Estimates for ideal, clean interfaces

Compound & Functional & Remark & Result \\
\hline
Fm-3m HgPo(100) on a Fm-3m PbS(100) substrate & ML-r2SCAN+rVV10 & this method failed a lab check: work of separation & work per unit area to separate the interface into two free surfaces 0.7 J/m2 \\
I4/mcm CoSn2(101) on an I4/mcm Ta5Si3(211) substrate & ML-r2SCAN+rVV10 & - & work per unit area to separate the interface into two free surfaces 2.57 J/m2 \\
I4/mcm Ta5Ge3(110) on an I4/mmm Gd2BiO2(001) substrate & ML-r2SCAN+rVV10 & - & work per unit area to separate the interface into two free surfaces 2.94 J/m2 \\
Fm-3m ScS(100) on a Pm-3m MgAg(100) substrate & ML-r2SCAN+rVV10 & - & work per unit area to separate the interface into two free surfaces 0.98 J/m2 \\
Pm-3m Ba3SnO(111) on a P-3m1 Nd2O3(0001) substrate & ML-r2SCAN+rVV10 & this method failed a lab check: work of separation & work per unit area to separate the interface into two free surfaces 1.2 J/m2 \\
P4/nmm PrOI(001) on a Pm-3m BaSnO3(100) substrate & ML-r2SCAN+rVV10 & - & work per unit area to separate the interface into two free surfaces 0.37 J/m2 \\
Cmcm BaPd(010) on P-3m1 Sc2C(01-11) & ML-r2SCAN+rVV10 & - & work per unit area to separate the interface into two free surfaces 1.03 J/m2 \\
P63/mmc Ru(0001) on an I4/mcm Pt3Ge(112) substrate & ML-r2SCAN+rVV10 & - & work per unit area to separate the interface into two free surfaces 3.91 J/m2 \\
I41/amd Mo2N(001) on an I4/mmm Rb2HgO2(001) substrate & ML-r2SCAN+rVV10 & this method failed a lab check: work of separation & work per unit area to separate the interface into two free surfaces 0.36 J/m2 \\
P4/mbm Nb3Si2(110) on a Fm-3m CaF2(111) substrate & ML-r2SCAN+rVV10 & this method failed a lab check: work of separation & work per unit area to separate the interface into two free surfaces 0.77 J/m2 \\
Fm-3m Co2FeAl(111) on a Pnma PdGe(111) substrate & ML-r2SCAN+rVV10 & - & work per unit area to separate the interface into two free surfaces 3.56 J/m2 \\
R32 Ni3S2(01-12) on a F-43m Li2AgSb(110) substrate & ML-r2SCAN+rVV10 & this method failed a lab check: work of separation & work per unit area to separate the interface into two free surfaces 1.48 J/m2 \\
Pm-3m TbHg(110) on a R-3 Mo3Te4(10-11) substrate & ML-r2SCAN+rVV10 & - & work per unit area to separate the interface into two free surfaces 1.71 J/m2 \\
P21212 Pd7Se4(010) on a P4/mmm K2PdCl4(100) substrate & ML-r2SCAN+rVV10 & this method failed a lab check: work of separation & work per unit area to separate the interface into two free surfaces 0.56 J/m2 \\
P-3m1 Ta2C(0001) on a R-3m PdCoO2(01-12) substrate & ML-r2SCAN+rVV10 & - & work per unit area to separate the interface into two free surfaces 4.19 J/m2 \\
Pnna BiTaO4(010) on a Pnna BiNbO4(100) substrate & ML-r2SCAN+rVV10 & - & work per unit area to separate the interface into two free surfaces 0.54 J/m2 \\
Fm-3m Cu(111) on an I4/mcm Fe2B(001) substrate & ML-r2SCAN+rVV10 & - & work per unit area to separate the interface into two free surfaces 3.74 J/m2 \\
Im-3m K(110) on Pnma MoO3(100) & ML-r2SCAN+rVV10 & this method failed a lab check: work of separation & work per unit area to separate the interface into two free surfaces 2.55 J/m2 \\
I4/mcm V5Si3(110) on Pnnm RuSb2(101) & ML-r2SCAN+rVV10 & this method failed a lab check: work of separation & work per unit area to separate the interface into two free surfaces 3.33 J/m2 \\
P-421c Pd4Se(100) on a Fm-3m Au(111) substrate & ML-r2SCAN+rVV10 & - & work per unit area to separate the interface into two free surfaces 2.97 J/m2 \\
P-421c Pd4Se(100) on a Fd-3m CoAl2O4(110) substrate & ML-r2SCAN+rVV10 & this method failed a lab check: work of separation & work per unit area to separate the interface into two free surfaces 1.62 J/m2 \\
Cu(001) on LiF(110) (rock salt structure) & ML-r2SCAN+rVV10 & this method failed a lab check: a work of adhesion's change between two substrates & reversible work per unit area to separate the interface into two free surfaces 0.56 J/m2 \\
P-6m2 TaN(10-10) on a Pnma PtSi(100) substrate & ML-r2SCAN+rVV10 & - & work per unit area to separate the interface into two free surfaces 1.9 J/m2 \\
Pm-3m LaZn(110) on Fd-3m HfMo2(111) & ML-r2SCAN+rVV10 & - & work per unit area to separate the interface into two free surfaces 3.47 J/m2 \\
Im-3m W(100) on an I4/mmm Ca4P2O(001) substrate & ML-r2SCAN+rVV10 & this method failed a lab check: work of separation & work per unit area to separate the interface into two free surfaces 2.03 J/m2 \\
Imm2 Cu2SnTe3(121) on a Pm-3m CuAu3(111) substrate & ML-r2SCAN+rVV10 & - & work per unit area to separate the interface into two free surfaces 1.23 J/m2 \\
Pnma Pd3B(001) on an I-4 Cu2ZnSnSe4(100) substrate & ML-r2SCAN+rVV10 & this method failed a lab check: work of separation & work per unit area to separate the interface into two free surfaces 1.59 J/m2 \\
Fm-3m Cu(111) on a P6/mmm NbAu2(10-10) substrate & ML-r2SCAN+rVV10 & - & work per unit area to separate the interface into two free surfaces 3.76 J/m2 \\
Pm-3m SrMg(110) on Pm-3m TmAu(110) & ML-r2SCAN+rVV10 & - & work per unit area to separate the interface into two free surfaces 1.57 J/m2 \\
Fd-3m LuRh2(110) on a Pm-3n Nb3Ge(110) substrate & ML-r2SCAN+rVV10 & - & work per unit area to separate the interface into two free surfaces 5.89 J/m2 \\
I4/mcm W2B(211) on an I-42d CuGaTe2(103) substrate & ML-r2SCAN+rVV10 & this method failed a lab check: work of separation & work per unit area to separate the interface into two free surfaces 2.26 J/m2 \\
Fm-3m Au(100) on Cmcm InVO4(010) & ML-r2SCAN+rVV10 & this method failed a lab check: work of separation & work per unit area to separate the interface into two free surfaces 0.68 J/m2 \\